ML-r²SCAN predicts that monoclinic LaRhCuSn$_2$ (space group P2$_1$/m) has a √⟨v_F²⟩ of 5.67 ×10⁵ m/s.
ML-r²SCAN gives monoclinic La$_2$GaSi (space group P2$_1$/m) a √⟨v_F²⟩ of 3.48 ×10⁵ m/s.
ML-r²SCAN gives monoclinic Ba$_2$CuAu$_6$ (space group C2/m) a √⟨v_F²⟩ of 6.63 ×10⁵ m/s.
ML-r²SCAN gives orthorhombic MgCu$_2$Sn$_3$ (space group Cmmm) a √⟨v_F²⟩ of 10.5 ×10⁵ m/s.
ML-r²SCAN predicts that hexagonal YRhZn (space group P$\bar{6}$2m) has a √⟨v_F²⟩ of 4.29 ×10⁵ m/s.
ML-r²SCAN predicts that orthorhombic MgNbP$_4$Ru$_6$ (space group Pmc2$_1$) has a √⟨v_F²⟩ of 2.50 ×10⁵ m/s.
ML-r²SCAN predicts that orthorhombic Ni$_2$Ge has a √⟨v_F²⟩ of 3.89 ×10⁵ m/s.
ML-r²SCAN gives Ti6BTe2 (space group P-62m) a √⟨v_F²⟩ of 1.68 ×10⁵ m/s.
ML-r²SCAN predicts that orthorhombic Y$_{12}$Cu$_5$Bi (space group Immm) has a √⟨v_F²⟩ of 1.80 ×10⁵ m/s.
ML-r²SCAN gives Ti5LaNi2 (space group Pbam) a √⟨v_F²⟩ of 1.83 ×10⁵ m/s.
ML-r²SCAN predicts that orthorhombic Sr$_4$Al$_3$Ga$_6$As$_3$ (space group Imma) has a √⟨v_F²⟩ of 5.74 ×10⁵ m/s.
ML-r²SCAN predicts that Y3Co3Ge2Si (space group P-62m) has a √⟨v_F²⟩ of 2.73 ×10⁵ m/s.
ML-r²SCAN gives orthorhombic Sn$_2$Ga$_3$Si (space group Pmm2) a √⟨v_F²⟩ of 11.1 ×10⁵ m/s.
ML-r²SCAN gives orthorhombic Ba$_2$Mn$_3$Fe$_7$Ge$_5$ (space group Pmm2) a √⟨v_F²⟩ of 2.30 ×10⁵ m/s.
ML-r²SCAN predicts that Y2Co3Ga (space group P63/mmc) has a √⟨v_F²⟩ of 2.77 ×10⁵ m/s.
ML-r²SCAN gives La2Os6AuB (space group P-4m2) a √⟨v_F²⟩ of 2.60 ×10⁵ m/s.
ML-r²SCAN predicts that tetragonal Zr$_8$Pt$_6$Se$_{11}$ (space group I4/mmm) has a √⟨v_F²⟩ of 3.62 ×10⁵ m/s.
ML-r²SCAN predicts that hexagonal Ta$_4$C$_2$NS (space group P$\bar{6}$m2) has a √⟨v_F²⟩ of 6.72 ×10⁵ m/s.
ML-r²SCAN predicts that tetragonal SrNiZn$_6$ (space group P4/mmm) has a √⟨v_F²⟩ of 6.90 ×10⁵ m/s.
ML-r2SCAN+rVV10 gives monoclinic Ac$_3$Ge$_3$Cl$_2$ (space group P2/m) a √⟨v_F²⟩ of 3.91 ×10⁵ m/s.
ML-r²SCAN gives Ru4Co2Sn (space group Cc) a √⟨v_F²⟩ of 2.01 ×10⁵ m/s.
ML-r²SCAN gives Fe2CoNi2 (space group I4/mmm) a √⟨v_F²⟩ of 5.69 ×10⁵ m/s.
ML-r²SCAN predicts that tetragonal Zr$_5$Mg$_2$Rh$_2$Pt (space group P4/mbm) has a √⟨v_F²⟩ of 2.71 ×10⁵ m/s.
ML-r²SCAN gives monoclinic Rh$_3$Co$_4$Pt$_2$ (space group C2/m) a √⟨v_F²⟩ of 3.92 ×10⁵ m/s.
ML-r²SCAN predicts that monoclinic CoNiSi$_2$ (space group P2$_1$/m) has a √⟨v_F²⟩ of 5.51 ×10⁵ m/s.
ML-r²SCAN predicts that Tm6Ta3Al23Rh7 (space group Fm-3m) has a √⟨v_F²⟩ of 2.82 ×10⁵ m/s.
ML-r²SCAN predicts that orthorhombic Zn$_5$PdAg$_2$ (space group Pbam) has a √⟨v_F²⟩ of 11.5 ×10⁵ m/s.
ML-r²SCAN gives orthorhombic Zr$_6$NGa$_5$ (space group Cccm) a √⟨v_F²⟩ of 2.79 ×10⁵ m/s.
ML-r²SCAN predicts that orthorhombic Ti$_2$TaGe (space group C222$_1$) has a √⟨v_F²⟩ of 1.95 ×10⁵ m/s.
ML-r²SCAN gives LaRh2GaSi (space group C2) a √⟨v_F²⟩ of 4.24 ×10⁵ m/s.
ML-r²SCAN predicts that monoclinic HfNb$_5$Sn$_6$ (space group C2/m) has a √⟨v_F²⟩ of 3.54 ×10⁵ m/s.
ML-r²SCAN predicts that YZrIn2 (space group P4/mmm) has a √⟨v_F²⟩ of 5.22 ×10⁵ m/s.